Formula	Space group	System	Functional	Remark	Result
trigonal RbY(SeO4)2 (10-10)	#147	-	ML-r2SCAN	-	IP 7.76 eV
monoclinic intermetallic Hf4Sc2Ag9Rh6	#12	-	ML-r2SCAN	-	free-carrier plasma frequency 3.42 eV
rhombohedral hafnium vanadium nitride (Hf3V2N6)	#166	(01-12) surface plane	ML-r2SCAN	-	E_vac − EF 3.14 eV
monoclinic lead sulfide (PbS3)	#11	(1 0 -1) surface plane, from the bulk band edges	ML-r²SCAN+rVV10	-	IP 4.74 eV
orthorhombic intermetallic Pt2PdZn4 (1 1 0)	#65	-	ML-r2SCAN	-	E_vac − EF 4.26 eV
monoclinic K4Li2V9Cr3O24	#12	-	ML-HSE06	-	estimated energy band gap 1.82 eV
orthorhombic Ra4V2SO11	#35	-	ML-r2SCAN	without LO-TO splitting	top zone-centre optical mode 1006 cm-1
triclinic MgIn2Se2S2	#1	at 300 K	ML-r²SCAN+rVV10	-	lattice thermal conductivity κl in the absence of isotopic disorder 5.4 W/mK
Sc4Ti3O12	R-3	O vacancy	ML-DD-RSH-CAM	further charges may be stable	acceptor ionization energy (0/−) 4.88 eV
amorphous Ge15Se62S17Te6	-	-	ML-r²SCAN+rVV10	a learned potential made the glass	density 3.96 g/cm³
orthorhombic magnesium titanium oxide (Mg3TiO5)	#63	-	ML-HSE06	-	high-frequency dielectric constant 3.65
monolayer TiS3 on Co(10-10)	-	-	ML-r²SCAN+rVV10 with HSE06 band edges	this method failed a lab check	electron injection barrier 0.14 eV
amorphous Si56Al44 oxynitride with 72% N	-	-	ML-r2SCAN	a learned potential made the glass	εs 8.9
interface of Sr0.5Ca0.5Hf0.5Sn0.5O3 with BiScO3, (001) orientation, at the in-plane lattice constant of PrScO3	-	-	an ML model of a dielectric-dependent hybrid+SOC	this method failed a lab check	conduction band lineup (BiScO3 measured from Sr0.5Ca0.5Hf0.5Sn0.5O3) -1.72 eV
amorphous Sb88Zn12 oxide	-	-	ML-r²SCAN+rVV10	a learned potential made the glass	modulus of elasticity 80 GPa
amorphous HfO2-La2O3-PbO-Sc2O3 (24.4 mol% PbO, 18.9 mol% La2O3 and 3 mol% Sc2O3, balance HfO2)	-	-	ML-r²SCAN+rVV10	a learned potential made the glass	formation energy per atom (E_form) -3.35 eV/atom
rhombohedral ZnGaAsS	#160	Zr atom occupying a Ga lattice site (Zr_{Ga})	an ML model of the study of a defect (r²SCAN, against HSE06's band edges)	further charges may be stable	defect formation energy E_f (EF at midgap, most favorable chemical potentials) 2.04 eV
cubic InAs (110)/tetragonal SnO2 (100) junction, lattice match 2	-	-	ML-r²SCAN+rVV10 with HSE06 band edges	-	valence band lineup (InAs measured from SnO2) 2.89 eV
SrAg2SnS4	I222	-	ML-r²SCAN+rVV10	-	conduction-band effective mass 0.28 m_e
CdB2C2	Pnnm	(010) surface, from the bulk band edges	ML-HSE06	-	IP 3.57 eV
tetragonal Mg4TeSe2S (1 1 4)	#115	from the bulk band edges	ML-r²SCAN+rVV10	-	IP 5.91 eV
orthorhombic CaC2O4	#53	F atom occupying an O lattice site (F_{O}), in the growth that favours it most	ML-r²SCAN with HSE06 band edges	further charges may be stable	formation energy for EF in the middle of the band gap 1.96 eV
amorphous SiO2/La2O3-doped Al2O3 (9.5 mol% SiO2 and 7.6 mol% La2O3)	-	-	ML-r2SCAN	a learned potential made the glass	estimated band gap including tail states 4.14 eV
monoclinic potassium rubidium vanadium oxide (K3Rb2V3O10)	#12	-	ML-r2SCAN	-	shear modulus 14.7 GPa
monoclinic intermetallic Ca3Cu7Au4	#12	-	ML-r2SCAN	-	estimated energy band gap 0.00 eV
interface of InxGa1−xAs (x = 0.875) with HgS, (001) orientation, at the in-plane lattice constant of CdS	-	-	ML-HSE06+SOC	this method failed a lab check	conduction band lineup (HgS measured from In0.875Ga0.125As) -0.50 eV
cubic cesium magnesium niobium oxide (CsMgNbO4)	#216	Mg diffusion via vacancies, ion charge: 2, path: the easiest	ML-r²SCAN on a learned potential's paths	-	migration barrier 1.51 eV
amorphous Se49Si25Ge17S9	-	-	ML-r2SCAN	a learned potential made the glass	εs 9.0
a-Ti0.8B0.2O1.9–Ge interface	-	-	ML-r²SCAN with hybrid band edges	a learned potential made the glass; this method failed a lab check	electron injection barrier 1.25 eV
monoclinic ordered AgGa2.5Al2.5	#12	-	ML-r2SCAN	-	E_form 0.09 eV/atom
hexagonal lithium platinum boride (Li2Pt9B6)	#191	-	ML-r2SCAN	-	intrinsic resistivity at 300 K 19.5 μΩ-cm
interface of In0.4375Al0.3125Ga0.25As with Zn0.125Cd0.5625Mg0.3125S0.5Se0.5, (001) orientation, at the in-plane lattice constant of InP	-	-	ML-HSE06+SOC	this method failed a lab check	valence band lineup (In0.4375Al0.3125Ga0.25As measured from Zn0.125Cd0.5625Mg0.3125S0.5Se0.5) 1.21 eV